Estimates, from a fitted model

Columns: ML-estimated hardness [GPa]; ML-estimated modulus of rigidity [GPa]; ML-estimated volume per atom [Å³ per atom]
Mg₄Ni₅ = 4.25 44.9 14.53
CeSi₆ = 7.1 56 18.79
PtFe2 = 2.90 62 13.63
Tl₂Ag₆SnAs₄Se₁₂ = 1.13 12.3 24.8
monoclinic AuBr₅O₁₄ (space group P2₁/c, monoclinic) = 1.74 11.3 15.67
CaCoGe = 5.2 37.8 19.27
PtVZr = 6.5 67 16.88
Nd₀.₉₅Pr₀.₀₅Zn₂ = 3.00 26.0 21.7
GaSe₀.₃O₀.₇ = 4.18 32.3 17.52
cubic MnRu (space group Pm-3m, cubic) = 4.44 100 13.45
NbCoNiRu = 4.73 107 13.09
TaWZn2 = 4.34 91 15.42
Li₅RhO₄ = 5.6 56 8.83
GeRu₃ = 6.8 104 13.72
VFe2Ge2 = 7.4 79 13.12
Y₃Fe₅S₁₂ = 2.81 28.8 19.79
Cr₃O = 9.3 93 11.08
NbGe3 = 6.5 103 16.68
Al₀.₉Re₀.₁ = 4.52 61 16.24
MoFeCoGe = 7.0 58 12.59
Ca₃TeO₆ (calcium orthotellurate) = 6.7 67 12.93
Ca₁.₅Ba₀.₅SnGe₂ = 2.78 25.4 26.3
Pd0.96Pt0.02Bi1.02Ag0.0075Tl0.0225Se0.94S0.02 = 2.82 28.3 22.4
Nd2Ge3B8O21 = 10.4 61 10.61